crystal  symmetry  functional  highest longitudinal-optic (LO) polar mode frequency [cm^-1]
orthorhombic TiGeSe4  Cmc21  ML-r2SCAN and r2SCAN+rVV10  350
orthorhombic TaNd3O7  C2221  ML-r2SCAN  805